All results below come from a machine-learned surrogate that estimates what the named method would give; none is a calculation or measurement. Some random noise has been added.

We consider Sc at an interstitial site immediately neighbouring interstitial Pt in SiGe, ordered as zinc blende (the real alloy is random), for which the ML-HSE06 neutral-state binding energy is 1.4 eV.
Our ML-HSE06 estimate of the defect binding energy (pair and separate parts all uncharged, positive means bound) for a single Se atom replacing Si with Bi occupying one Si site as its nearest neighbour in SiGe (F-43m) is 0.4 eV.
For a system consisting of Zn at an interstitial site in the first coordination shell of one Sb atom in place of a host Si atom in silicon (remark: all defects neutral), the ML-HSE06 binding energy is about 0.59 eV.
The short answer is that the ML-HSE06 pair stabilization energy (energy saved by combining two neutral defects into a neutral complex) for the Mo_i defect and interstitial Pt in adjacent positions in the Ge (Fd-3m) lattice is about 0.9 eV.
According to ML-HSE06, the defect-pair binding energy (all species neutral, positive for attraction) for a pair of adjacent defects in Ge (Fd-3m) comprising a single Br atom replacing Ge and one Au atom in place of a host Ge atom equals 1.9 eV.
If ML-HSE06 is used for a vacancy decorated with two Si and two Sn on adjacent substitutional sites in Ge, the resulting total complex binding energy (summed formation energies of the neutral constituents minus that of the neutral cluster) is about 1.0 eV.
Estimated neutral-pair binding energy (positive when the pair is more stable than its separate neutral parts) for Nb substituting for Si in the first coordination shell of Fe at a site normally held by Si in Si (Fd-3m) (ML-HSE06): about 2.1 eV.
Next is the defect in Si (Fd-3m) made by adding one Ni atom in an interstitial position to the SbV cluster, where ML-HSE06 puts the interstitial detachment energy (cost of moving the added interstitial far from the cluster, all species neutral) at 3.24 eV.
Q: What is the ML-HSE06 binding energy (drop in energy from two distant neutral defects to one neutral pair) for a single Sc interstitial and interstitial Cr on neighbouring sites in Si? A: 0.87 eV.
The predicted total complex binding energy (summed formation energies of the neutral constituents minus that of the neutral cluster) for a vacancy decorated with two Be and one Mg on adjacent substitutional sites in silicon, using ML-HSE06, is about 5.08 eV.
With the ML-HSE06 functional, the pair stabilization energy (energy saved by combining two neutral defects into a neutral complex) for O occupying one Ge site as a nearest neighbour of a single La atom replacing Ge in SiGe, ordered as zinc blende (the real alloy is random) works out to about 3.45 eV.
The ML-HSE06 value of the association energy (energy released on pairing, with all species neutral) for a substitutional Mn atom directly beside the Zr-on-Si substitution in Si (Fd-3m) is 1.98 eV.
As for one Ag atom in an interstitial position trapped by a vacancy whose nearest neighbours include two Sn in Ge (Fd-3m), the sequential binding energy (energy with which the preformed neutral cluster holds one further neutral interstitial) with ML-HSE06 comes out at 2.8 eV.
Result for the dopant-decorated vacancy MgV in Ge (Fd-3m) with the Mo_i defect attached, ML-HSE06 level, trapping energy (energy released when the neutral cluster binds one more neutral interstitial): 2.1 eV.
Based on ML-HSE06, the neutral binding energy (referenced to the two isolated neutral defects, positive if pairing is favoured) for a single W atom replacing Si adjacent to a single Li interstitial in SiGe, ordered as zinc blende (the real alloy is random) is estimated at 1.5 eV.
The ML-HSE06 result for the total binding energy (neutral cluster relative to all its separate neutral parts, positive if bound) of a cluster of three S and one Sb substituted next to a vacancy in Si is 10.0 eV.
The ML-HSE06 number for the interstitial binding energy (relative to the existing neutral cluster and a distant neutral interstitial, positive if bound) of the Cr interstitial bound to the Be3V complex in germanium is about 1.86 eV.
